Surrogate-model predictions

When Ca(001) deposited on Mo2N(100) is calculated with ML-estimated r²SCAN+rVV10 (remark: this method has passed no lab check, and failed one on pairs that react), the work of separation is 1.86 J/m2. We ran ML-estimated r²SCAN+rVV10 on the cubic SrTl(110)/cubic La2O3(110) interface (remark: this method failed a lab check: work of separation) and found that its work of separation is 1.18 J/m2.